Surrogate-model predictions

cubic SrS(100)/trigonal BeF₂(01-11) junction by ML-r²SCAN+rVV10 => work of separation 0.86 J/m^2
I41/amd Mo2N(001) on P63/mmc NiAs(10-10) by ML-r²SCAN+rVV10 => work of separation 2.2 J/m^2
orthorhombic Ir₂Si(001)/hexagonal ZnO(10-10) junction by ML-r²SCAN+rVV10 (remark: this method failed a lab check: work of separation) => work of separation 1.75 J/m^2
P6/mmm SrPd5(11-21) on P-6m2 MoC(11-20) by ML-r²SCAN+rVV10 => work of separation 3.58 J/m^2
C2/m Ni3Sn4(100) on P63/mmc TaS2(0001) by ML-r²SCAN+rVV10 => work of separation 1.62 J/m^2
R-3m KPrS2(10-14) on F-43m InAs(110) by ML-r²SCAN+rVV10 => work of separation 0.53 J/m^2
hexagonal MnBi(10-10)/orthorhombic Ru₂Si(010) junction by ML-r²SCAN+rVV10 => work of separation 2.28 J/m^2
R-3m B13C2(01-12) on P63/mmc NiAs(10-11) by ML-r²SCAN+rVV10 => work of separation 2.9 J/m^2
fcc Cu(110)/A15 Nb₃Te(111) junction by ML-r²SCAN+rVV10 => work of separation 3.85 J/m^2
tetragonal Cu₂CdSiTe₄(103)/orthorhombic KCuO₂(110) junction by ML-r²SCAN+rVV10 => work of separation 0.4 J/m^2
P42/mnm CoGa3(111) on P63mc CdSe(0001)A by ML-r²SCAN+rVV10 (remark: this method failed a lab check: work of separation) => work of separation 1.25 J/m^2
C15 YNi₂(111)/cubic Co₂MnSi(111) junction by ML-r²SCAN+rVV10 => work of separation 3.77 J/m^2
cubic PtSn₂(110)/orthorhombic LaGaO₃(100) junction by ML-r²SCAN+rVV10 (remark: this method failed a lab check: work of separation) => work of separation 0.69 J/m^2
tetragonal Ga₂AsP(001) [zincblende (100)]/hexagonal WS₂(0001) junction by ML-r²SCAN+rVV10 => work of separation 0.31 J/m^2
L12 NbIr₃(100)/rutile IrO₂(110) junction by ML-r²SCAN+rVV10 => work of separation 4.1 J/m^2
cubic ZrRu(110)/trigonal Ho₂O₂Se(0001) junction by ML-r²SCAN+rVV10 (remark: this method failed a lab check: work of separation) => work of separation 2.03 J/m^2
hexagonal LiPd(10-11)/rock-salt LuN(100) junction by ML-r²SCAN+rVV10 (remark: this method failed a lab check: work of separation) => work of separation 1.38 J/m^2
Cmcm TaB(111) on P-3m1 MgO2H2(0001) by ML-r²SCAN+rVV10 (remark: this method failed a lab check: work of separation) => work of separation 0.67 J/m^2
tetragonal W₅Si₃(110)/tetragonal MnAl(001) junction by ML-r²SCAN+rVV10 => work of separation 4.32 J/m^2
cubic ZrRh₃(100)/defect chalcopyrite ZnAl₂Se₄(100) junction by ML-r²SCAN+rVV10 (remark: this method failed a lab check: work of separation) => work of separation 2.22 J/m^2
tetragonal Mo₃B₂(201)/tetragonal FePd(001) junction by ML-r²SCAN+rVV10 => work of separation 5.28 J/m^2
hexagonal ZrNi₃(10-10)/stannite Ag₂ZnSnS₄(001) junction by ML-r²SCAN+rVV10 (remark: this method failed a lab check: work of separation) => work of separation 2.2 J/m^2
cubic Nb₃Pt(111)/hexagonal PdTe(0001) junction by ML-r²SCAN+rVV10 => work of separation 3.8 J/m^2
C15 HfMo₂(110)/α-Cr₂O₃(01-12) junction by ML-r²SCAN+rVV10 (remark: this method failed a lab check: work of separation) => work of separation 3.34 J/m^2